ML-RPBE gives a (001) slab of Ca3Ge3Si [C2/m] an O adsorption energy (RPBE) of -0.91 eV.
ML-r2SCAN predicts that a TaPd3/Si(111) Schottky contact has an interface energy of -0.05 J/m^2.